Machine-learning estimates for materials that may not exist:

ML-r²SCAN+U gives Ba1 Bi1 F6 Rb1 (No. 9) an effective mass of a hole (m*h) of 9.6 m0.